At the ML-r2SCAN+rVV10 with HSE06 band edges level, Al vacancy in Al4GeAs2Se in I-4 (in the growth that favours it most) (remark: further charges may be stable) shows an E$_{form}$ (E$_{F}$ at midgap) of 2.85 eV.
According to ML-HSE06 + spin-orbit coupling, In0.8125Ga0.1875As/In0.125Al0.875As0.3125Sb0.6875 on In0.5625Ga0.4375As(001) (remark: this method failed a lab check) has a ΔE$_{v}$ (In$_{0.8125}$Ga$_{0.1875}$As relative to In$_{0.125}$Al$_{0.875}$As$_{0.3125}$Sb$_{0.6875}$) of -0.21 eV.